Estimates, from a fitted model

Columns: ML-estimated Debye temperature θ_D [K]; ML-estimated highest Raman-active frequency [cm⁻¹]
F | 160 1100
Nb0.561Mo0.1098Ti0.2562Co2.073 | 440 360
Gd1 Ge1 Li1 O4 | 430 800
SrPb₂.₇Sn₀.₃ | 130 130
B2 H1 O2 | 340 2900
Ba1 Co4 Si12 | 560 450
As8 Ga7 Sc1 | 320 310
As7 Pt3 | 360 290
O₀.₈Sr₀.₂Pd₃Sb | 210 390
Pb1 Si4 | 330 490
H4MnSi7OBr4F | 210 1900
Fe0.95Ba0.05F2 | 410 500
Ca0.83Sr0.17Pd3P (Pnma) | 240 340
Ca1 Ga1 O3 | 540 730
N1 Nb3 Pd3 | 340 530
In2 Ir1 | 240 190